Surrogate-model predictions (not first-principles results)

We ran ML-HSE06 with spin–orbit coupling on a GaAs/InN0.3125As0.6875 heterostructure, (110) orientation, at the in-plane lattice constant of GaAs (remark: this method failed a lab check) and found that its valence band step from the second layer to the first layer is -0.44 eV.